compound, space group, method, compression modulus [GPa]
tetragonal ScNb2Zn3N3, No. 99, ML-r2SCAN, 168